{"formula": "CaPd3Rh2Si6", "sg": "P6/mmm", "xc": "ML-r2SCAN", "minimum unscreened plasma frequency [eV]": 2.71}
{"formula": "tetragonal ZrO2 (100)/rhombohedral Ca2AsI (10-14) stack", "xc": "ML-r2SCAN+rVV10 with HSE06 band edges", "conduction band offset E_c(ZrO2) − E_c(Ca2AsI) [eV]": 0.12}
{"formula": "NiIr6Au", "sg": "P4/nmm", "xc": "ML-r2SCAN", "d ln M/d ln V": 4.53}
{"formula": "MgHgS2", "sg": "P-4m2", "xc": "ML-r2SCAN", "F_vib including zero-point energy at 200 K [meV/atom]": 8.1}